Machine-learning estimates (not calculations)

* amorphous Ge0.91Ta0.09O2.04: ML-DFT-r2SCAN (remark: a learned potential made the glass) predicted band gap including tail states 3.87 eV
* amorphous silicon tantalum oxynitride (Ta/(Si+Ta) = 0.09, N/(N+O) = 0.06): ML-DFT-HSE06 (remark: a learned potential made the glass) predicted band gap including tail states 4.50 eV
* amorphous Ga0.07Sb0.13S0.8: ML-r2SCAN+D3 (remark: a learned potential made the glass) predicted E_g (without band tails) 1.50 eV
* amorphous Sb85Mg15 oxynitride with 38% N: ML-DFT-HSE06 (remark: a learned potential made the glass) predicted band gap including tail states 2.54 eV